Properties predicted by machine learning for possibly hypothetical materials.

Calculations on monolayer SnS2 on a Ga(010) electrode with ML-r2SCAN+rVV10 yield an energy per unit area to separate the interface into unrelaxed slabs of 5.67 J m⁻².
Calculations on Hg0.4375Cd0.5625S/Cd0.5Mg0.5Te on CdTe(001) with ML-HSE06 + SOC (remark: this method failed a lab check) yield a CBO (Cd0.5Mg0.5Te − Hg0.4375Cd0.5625S) of 1.54 eV.
Calculations on Nd8BiCr7O24 (P-1) with ML-r2SCAN+U and PBEsol+U yield a static dielectric constant of 22.2.
With ML-r2SCAN meta-GGA, we obtain for tetragonal ErZnPb2 (#129) an electron-phonon resistivity at 300 K of 30.8 μΩ cm.
With ML-r2SCAN meta-GGA, we obtain for the (010) face of monoclinic Sm2Be2Ga (#15) an E_vac − EF of 3.21 eV.
Calculations on orthorhombic Mn3Ge5 (#65) with ML-r2SCAN meta-GGA yield a modulus of rigidity of 51 GPa.
With ML-r2SCAN meta-GGA, we obtain for tetragonal Y2MgFeC (#123) an intraband plasma frequency of 2.21 eV.
Calculations on Ca5Si3 on 3C-SiC(001) with ML-r2SCAN meta-GGA yield an interfacial energy γ of 1.57 J m⁻².